Rough figures, taken from calculations and perturbed at random

[approximate HSE06] 3C-SiC, empty Si lattice site and Al occupying one Si site side by side (remark: Al_Si–v_Si(+1) can rearrange into a lower defect; Al_Si–v_Si(0) can rearrange into a lower defect; Al_Si–v_Si can rearrange into a lower defect): ε(+1/0) above the valence band maximum = 0.03 eV
[approximate HSE06] Hf0.5Zr0.5O2 in hafnia's polar orthorhombic form, with Hf and Zr in alternate (001) planes, nearest-neighbour configuration of the Ta-on-Hf substitution and a single H interstitial (remark: some electrons of Ta_Hf–H_i(-3) may be the host's own): transition level above valence band (-2/-3) = 4.64 eV
[approximate HSE06] beta-Si3N4, C_Si-V_N pair (remark: C_Si–v_N can rearrange into a lower defect): (0/-1) level measured from the valence band maximum = 3.78 eV
[approximate HSE06] wurtzite GaN, F occupying one N site directly beside Sc occupying one Ga site: (+2/0) level measured from the valence band maximum = 2.95 eV
[approximate HSE06] 2H-WS2, V_W-H_i pair (remark: v_W–H_i(-3) may not be converged; at or just beyond a band edge in HSE06): location of ε(-2/-3) above the valence band edge = 1.46 eV
[approximate HSE06] α-Al2O3, Li on Al's site (remark: the host may rearrange around Li_Al(+2); the host may rearrange around Li_Al(+1)): transition level above valence band (+2/+1) = 0.74 eV
[approximate HSE06] silicon, Se on Si's site next to interstitial Ni: (+1/0) level measured from the valence band maximum = 0.94 eV
[approximate HSE06] β-Ga2O3, Ca on Ga's site next to Mg on Ga's site: location of ε(0/-1) above the valence band edge = 0.93 eV
[approximate HSE06] alpha-quartz SiO2 [P3221], substitutional magnesium on the silicon sublattice next to a F_i interstitial (remark: Mg_Si–F_i(-3) may not be converged; Mg_Si–F_i can rearrange into a lower defect): transition level above valence band (-2/-3) = 4.31 eV
[approximate HSE06] wurtzite ZnO, Ag on Zn's site next to Al on Zn's site: location of ε(+1/0) above the valence band edge = 0.38 eV
[approximate HSE06] cubic BN, Mg atom occupying a B site beside a C atom occupying a N site: transition level above valence band (+1/0) = -0.02 eV
[approximate HSE06] zircon, ZrSiO4, O vacancy next to a missing Si atom (remark: the host may rearrange around v_O–v_Si(+1); v_O–v_Si can rearrange into a lower defect): transition level for +1/-2 relative to the VBM = 2.46 eV